Properties predicted by machine learning for possibly hypothetical materials (not first-principles results)

ML-r2SCAN+rVV10 run on FrNa2PS4 in #15 finished: valence-band hole effective mass = 2.4 mₑ
ML-HSE run on a-Si0.88La0.09Al0.03O1.34N0.4 (remark: a learned potential made the glass) finished: predicted E_g including tail states = 4.6 eV
ML-r²SCAN run on Mo72P28 metallic glass (remark: a learned potential made the glass; the modulus is about 15% above a fully relaxed glass's) finished: modulus of elasticity = 197 GPa
ML-r²SCAN run on CaNiZnSc3 in #187 finished: resistivity ρ at 300 K = 72 uOhm cm
an ML model of the study of adsorption in HSE06+D4 (starting from r2SCAN's structures) run on SrNiO2 (101) in #62 finished: H adsorption energy (HSE06+D4) = -0.7 eV
ML-r2SCAN+rVV10 run on Ti2AlC(0001)/BeS(110) (remark: this method failed a lab check) finished: work of separation (WoS) = 2.3 J/m2
ML-r²SCAN run on Rh3Pb7 (111) in #229 finished: specific surface energy = 0.6 J/m2
ML-HSE run on NaAg3Sr2S4 in #129 finished: predicted E_g = 1.8 eV
ML-GGA-PBEsol run on La3Ta3Ni2Al in #189 finished: shear elastic modulus = 30 GPa
ML-HSE06 with spin–orbit coupling run on In0.75Ga0.25As/In0.8125Ga0.1875As0.4375Sb0.5625 on InP(001) (remark: this method failed a lab check) finished: band offset VBM(In0.75Ga0.25As) − VBM(In0.8125Ga0.1875As0.4375Sb0.5625) = -0.7 eV
ML-r2SCAN+rVV10 run on ZrS2(0001)/MgF2(110) (remark: this method failed a lab check) finished: work of separation (WoS) = 0.2 J/m2
ML-r2SCAN+rVV10 with HSE06 band edges run on Cu3Au(111)–rock salt-structured LiF(001) interface finished: n-type barrier height = 6.4 eV